Estimated by a model fitted to DFT

Calculations on the S–Sn complex (S(O)–Sn(Zn)) in ZnO with ML-predicted hybrid DFT (HSE06) (remark: shallow levels aren't counted) yield an ε(1+/0) − E_v of 2.46 eV. With ML-hybrid DFT (HSE06), we obtain for the Mn–Ni complex (Mnᵢ–Niᵢ) in GaN (remark: shallow levels aren't counted) an ε(2+/1+) − E_v of 1.49 eV.